Approximate values: calculated results with some random noise added.

The metastable E(1+/0) - E_VBM for the Cl_Te-V_Te associate in zinc telluride (ZnTe) (F-43m) (remark: the host may rearrange around Cl_Te–v_Te(+1); Cl_Te–v_Te(0) can rearrange into a lower defect; the host may rearrange around Cl_Te–v_Te(0)), according to approximate HSE06, is 1.84 eV.
At the approximate r2SCAN level, the metastable E(2+/1+) - E_VBM for the As_Si-Si_i associate in diamond cubic elemental silicon is about 0.01 eV.
For a Si_N center in β-trisilicon tetranitride, we find the approximate r2SCAN metastable E(1+/0) - E_VBM to be 3.02 eV.
Approximate r2SCAN puts the metastable E(5+/4+) - E_VBM for N on O's site next to interstitial Li in monoclinic HfO2 (P21/c) (remark: N_O–Li_i(+5) may not be converged) at 0.62 eV.
Next is the Li_Mg-H_i associate in B1 magnesia, where approximate r2SCAN puts the metastable E(1−/2−) - E_VBM at about 4.0 eV.
Here the metastable acceptor ionization energy (0/1−) for the C_O-Mg_Hf associate in baddeleyite-type hafnium dioxide is given by approximate r2SCAN as about 2.07 eV.
The approximate r2SCAN result for the metastable acceptor ionization energy (0/1−) of the Hf_Si-S_O associate in alpha-quartz silicon dioxide is about 6.74 eV.
With approximate PBE0, the metastable E(1−/2−) - E_VBM for B on Si's site next to Mg on Si's site in beta-Si3N4 (P63/m) is 1.23 eV.
Modelling the S_N-S_N associate in boron nitride (BN) (F-43m) with approximate r2SCAN, one finds that the metastable E(1+/0) - E_VBM is about 4.45 eV.
